Rough figures, taken from calculations and perturbed at random

{"compound": "wurtzite GaN", "space_group": "P63mc", "system": "Li_Ga-B_Ga associate", "method": "approximate HSE06 hybrid DFT", "binding energy (positive if they attract) (B_Ga(0) + Li_Ga(0) → B_Ga–Li_Ga(0)) [eV]": 0.42}
{"compound": "alpha-Al2O3", "space_group": "R-3c", "system": "V_Al-F_O associate", "method": "approximate HSE06 hybrid DFT", "remark": "v_Al can rearrange into a lower defect", "binding energy (positive if they attract) (F_O(+1) + v_Al(-1) → F_O–v_Al(0)) [eV]": 1.9}